BrF₂KPb [Cmcm, #63]
functional: ML-hybrid DFT (HSE06)
predicted energy gap: 4.91 eV

BaN₄U₂ [Fd3̄m, #227]
functional: ML-DD-RSH-CAM with spin-orbit coupling
predicted energy gap: 2.42 eV

C₁₂H₇BrCl₂O₃Cd [P1̄, #2]
functional: ML-hybrid DFT (HSE06)
predicted energy gap: 3.87 eV

C₁₂Mo₂O₄₈TaY₁₆ [P2₁/c, #14]
functional: ML-hybrid DFT (HSE06)
predicted energy gap: 1.86 eV

GeO₆Rb₄Si [Cm, #8]
functional: ML-hybrid DFT (HSE06)
predicted energy gap: 4.91 eV

N₄NaTaW [Pm, #6]
functional: ML-hybrid DFT (HSE06)
predicted energy gap: 1.92 eV

NaCu3S2 [Fd-3m]
functional: ML-GW (G0W0 from r²SCAN)
predicted energy gap: 2.29 eV

Ca₃Ga₆Gd₂O₁₅ [Cc, #9]
functional: ML-HSE06 with spin-orbit coupling
predicted energy gap: 4.85 eV

F₅GaMg [P1̄, #2]
functional: ML-hybrid DFT (HSE06)
predicted energy gap: 8.12 eV

CoGe₁₈H₂₄N₆O₁₀ [P1̄, #2]
functional: ML-hybrid DFT (HSE06)
predicted energy gap: 3.01 eV

CaI₆Th [P3̄1c, #163]
functional: ML-hybrid DFT (HSE06)
predicted energy gap: 3.80 eV

As₃PtRh₂Si₃ [Cmmm, #65]
functional: ML-hybrid DFT (HSE06)
predicted energy gap: 0.00 eV